Surrogate-model predictions for possibly hypothetical materials.

Calculations on Ba3Te2S [P-3m1] (300 K) with ML-r²SCAN+rVV10 yield a ρc_v of 1.03 MJ/(m³ K).

Calculations on LaCuAu2 [C2/c] with ML-r2SCAN yield an interband ε_2 at 1.5 eV of 19.7.

Calculations on C4H10CdN6OS2 [P2/c] (300 K) with ML-r²SCAN+U yield a LTC along the c-axis of 1.29 W/m-K.

Calculations on Sc3GaO [I4/mcm] with ML-r2SCAN yield a ⟨ε_2^inter⟩ (800–2500 nm) of 23.2.